ML estimates for known or invented materials (not first-principles results):

rhombohedral ZrYAs₂ (space group No. 166)
functional: ML-r2SCAN, quasi-harmonic to first order
mean linear thermal expansion at 300 K by r2SCAN: 9.7 10⁻⁶/K